crystal	symmetry	case	theory	isotopically pure lattice thermal conductivity [W/(m K)]
Ag3RuO4	P4122	at 300 K	ML-r²SCAN	1.35